Estimates, from a fitted model

Columns: ML-estimated energy gap [eV]; ML-estimated volume per atom [Å³]; ML-estimated thermal conductivity [W m⁻¹ K⁻¹]; ML-estimated static dielectric constant
Tl$_4$PbS$_3$ is 0.85 27.5 0.59 50
NbAgS$_2$O$_7$ is 3.01 13.74 1.39 16
Rb0.15Na1.85Te is 2.50 32.0 1.63 8
V$_{0.92}$Zr$_{0.08}$O$_{1.95}$ is 0.78 10.46 2.91 32
Pd$_2$MoO$_5$ is 1.90 13.75 5.2 9
IN1.5O1.5 is 2.30 20.9 2.09 5.5
Si(ZnSe$_2$)$_2$ is 2.96 23.4 2.28 9
Zn$_{1.63}$Mn$_{1.37}$O$_4$ is 1.77 10.27 3.41 15